Approximate values: calculated results with some random noise added.

With approximate r2SCAN, the segregation energy (from the interior of GaP) for Na as an interstitial at the interface of GaP on Si(001) (1.69×10¹⁴ per cm²) is about -0.2 eV.
The entry for substitutional Sb on Ge or Si sites at the Si/Si₀.₇₅Ge₀.₂₅(001) heterointerface (1.66×10¹⁴ cm⁻²) (remark: the alloy is an ordered stand-in) records the approximate r2SCAN segregation energy (from the interior of Si) as 0.0 eV.
For Zn in place of Ge or Si at the interface of Si0.5Ge0.5 on Ge(001) (1.55×10¹⁴ per cm²) (remark: the alloy is an ordered stand-in), the segregation energy (from the interior of Si0.5Ge0.5) expected from approximate HSE06 is about -0.4 eV.
Estimated segregation energy (from the interior of In0.5Ga0.5As) for the In₀.₅Al₀.₅As/In₀.₅Ga₀.₅As(001) heterojunction with an interfacial Se_As defect (1.44×10¹⁴ cm⁻²) (approximate r2SCAN): 0.1 eV.
What does approximate r2SCAN give for the segregation energy (from the interior of Si) of the fluorine interstitial defect at the interface formed by Si₀.₅Ge₀.₅ on the (001) face of silicon (0.84×10¹⁴ cm⁻²) (remark: the alloy is an ordered stand-in)? about 0.0 eV.
We report the approximate r2SCAN segregation energy (from the interior of Si0.75Ge0.25) for the hydrogen interstitial defect at the interface formed by Si₀.₇₅Ge₀.₂₅ on the (110) face of silicon (1.19×10¹⁴ cm⁻²) (remark: the alloy is an ordered stand-in) as -0.04 eV.
Estimated segregation energy (from the interior of Si0.75Ge0.25) for Bi in place of Ge or Si at the interface of Si0.75Ge0.25 on Si(001) (0.84×10¹⁴ per cm²) (remark: the alloy is an ordered stand-in) (approximate r2SCAN): 0.01 eV.
What does approximate r2SCAN give for the segregation energy (from the interior of Ge) of S in place of Ge or Si at the interface of Ge on Si0.25Ge0.75(001) (0.79×10¹⁴ per cm²) (remark: the alloy is an ordered stand-in)? -0.1 eV.
Entry for interstitial O at the Ge/Si(001) interface (1.69×10¹⁴ cm⁻²) (remark: a nearly equal site gives another shift): approximate HSE06 segregation energy (from the interior of Si) = -0.02 eV.
For the C-on-As or C-on-P substitutional defect at the interface of In₀.₅Ga₀.₅P on (001) GaAs (1.56×10¹⁴ cm⁻²), approximate r2SCAN gives the segregation energy (from the interior of In0.5Ga0.5P) as -0.21 eV.
The approximate r2SCAN number for the segregation energy (from the interior of Si) of S_Ge or S_Si at the Si₀.₅Ge₀.₅/Si(111) interface (0.65×10¹⁴ cm⁻²) (remark: the alloy is an ordered stand-in) is about 0.07 eV.
The approximate r2SCAN functional places the segregation energy (from the interior of Si) for substitutional Pb on Ge or Si sites at the Ge/Si(110) interface (0.8×10¹⁴ cm⁻²) at 0.01 eV.
